To the reader: each result here is what a machine-learned model estimates the named functional would give, not a calculation or measurement. Some random noise has been added.

In this work, the segregation energy per atom (most stable interface position minus a position inside the semiconductor) for an interstitial H atom at the plane of contact between amorphous Mg0.8Al0.2O1.1 and Si(001) (remark: an idealized interface; a learned potential made the glass) at the ML-r2SCAN level is about -0.5 eV.
Checked the ML-r2SCAN minimum segregation energy (interface minus semiconductor interior, at the most favourable site) for one N atom in an interstitial position at the Si(001) face beneath a layer of Ca (remark: an idealized interface) and got about -2.77 eV.
We report the ML-r2SCAN segregation energy (best interface site versus semiconductor bulk, negative values favour pile-up) for Te on the Si sublattice sitting between the Re (hcp) film and the SiGe(001) surface (remark: an idealized interface) as -1.56 eV.
For the dopant segregation energy (positive if the dopant prefers the semiconductor interior to every interface site) for W at an interstitial site where Y meets SiGe(001) (remark: an idealized interface), the ML-r2SCAN value is -3.07 eV.
